Estimates, from a fitted model

ML-estimated fundamental band gap [eV]:
Na0.97Li0.03Br (space group Fm-3m, No. 225): 6.95
Ag2Hg7As8Br6: 1.55
In0.4Ga0.18As0.82P0.6: 0.89
KEu0.9Fe0.1SiS4: 1.61
Rb4BiTe7As3: 0.46
In0.08Ga0.92Se: 1.99
CsZn0.2W1.8O6: 3.41
K3AgSn3S8: 2.25
Sm(LiS)3: 3.16
Ca3InSb3: 0.72
Nb2.7Te0.3Br8: 0.61
Tl6Mn(TeS5)2: 1.39
Sb12PO20: 3.41
Si0.06Ge0.94: 0.78
MgTa3Ru4O12: 1.21
CsMg0.97Zn0.03VO4: 3.57
KZn2AsBr2O3: 4.51
SrMg5Sb4: 0.97
Er2CdGe4S12: 2.63
Hf(TeO3)2: 4.11
Cs0.2Rb0.8TlV2O6: 2.61
LaZnPO0.2Se0.8: 1.35
Ni0.03Mg0.97O: 6.24
Sr2Ag4MoCl2O5: 2.03
LiTa0.85Sb0.15O3 (space group R3c, No. 161): 4.36
Zn2TeMnO7: 2.35
In0.14Ga0.86P: 2.24
Cd0.2Ga0.9Sb0.8Te0.1: 0.69
Sb2.8As0.2IO4: 2.54
EuN0.1O0.9: 1.06
La3CuSiS7: 2.63
SnSe0.95N0.05: 0.86